Please note that all values here are machine-learned estimates of the indicated method's results, not actual calculations or measurements. Some random noise has been added.

In this work, the binding energy (energy released when two neutral defects form a neutral pair) for substitutional C immediately neighbouring Mg on a host lattice site in Ge at the surrogate HSE06 level is 1.3 eV.
In the case of a monovacancy with two Zn substituted in its first shell in silicon after capturing interstitial B, the neutral-interstitial binding energy from surrogate HSE06 is about 4.7 eV.
The surrogate HSE06 result for the attachment energy (one extra neutral interstitial joining a neutral cluster, positive if bound) of one Ti atom in an interstitial position added to a monovacancy with three Zn substituted in its first shell in germanium is 2.43 eV.
For the neutral-state binding energy for one Zn atom in an interstitial position paired with the Pt interstitial at nearest-neighbour distance in silicon, the surrogate HSE06 value is 0.81 eV.
If you need the binding energy (drop in energy from two distant neutral defects to one neutral pair) for one F atom in an interstitial position directly beside Hf on the Si sublattice in silicon, surrogate HSE06 gives 1.20 eV.
Note that the surrogate HSE06 total binding energy for the dopant-decorated vacancy AlSn2V in germanium (remark: all defects neutral) is about 1.8 eV.
The overall cluster binding energy (all species neutral, positive when more stable than the fully separated parts) for a complex of one vacancy and three P and one Mg on adjoining lattice sites in Ge, according to surrogate HSE06, is 6.50 eV.
The surrogate HSE06 prediction for the total cluster binding energy of the Bi2AlV complex in silicon (remark: all defects neutral) is 5.04 eV.
With exchange and correlation described by surrogate HSE06, the neutral complex binding energy for Te occupying one Ge site and a monovacancy in adjacent positions in the Ge (Fd-3m) lattice is 2.6 eV.
For the vacancy-dopant cluster TeV in Si (Fd-3m) after capturing an interstitial Zr atom (remark: all defects neutral), the binding energy of the added interstitial at the surrogate HSE06 level of theory is about 2.9 eV.
Modelling a single Ta interstitial immediately neighbouring an interstitial C atom in germanium (remark: all defects neutral) with surrogate HSE06, one finds that the pairwise binding energy is 2.3 eV.
Our surrogate HSE06 estimate of the pair binding energy (energy of the isolated neutral defects minus that of the neutral pair) for Si (Fd-3m) with Cu on a host lattice site sitting right next to the Cl interstitial is 1.3 eV.
Here the neutral-pair binding energy for the 1NN complex of the O-on-Ge substitution with interstitial Au in SiGe, ordered as zinc blende (the real alloy is random) is given by surrogate HSE06 as 2.99 eV.
For substitutional Cd paired with substitutional Re at nearest-neighbour distance in silicon, surrogate HSE06 gives the binding energy (drop in energy from two distant neutral defects to one neutral pair) as -0.07 eV.
In surrogate HSE06, the defect binding energy (pair and separate parts all uncharged, positive means bound) associated with a single Li atom replacing Si next to substitutional W in Si (Fd-3m) is 2.7 eV.
Modelling vanadium at an interstitial site added to a vacant site bordered by three In in substitutional positions in germanium with surrogate HSE06, one finds that the interstitial binding energy (relative to the existing neutral cluster and a distant neutral interstitial, positive if bound) is 2.2 eV.
For a vacancy decorated with three Be and one P on adjacent substitutional sites in silicon, the total binding energy (neutral cluster relative to all its separate neutral parts, positive if bound) expected from surrogate HSE06 is about 6.1 eV.
The predicted attachment energy (one extra neutral interstitial joining a neutral cluster, positive if bound) for the complex formed when the Li_i defect joins a monovacancy with four Se substituted in its first shell in germanium, using surrogate HSE06, is 0.97 eV.
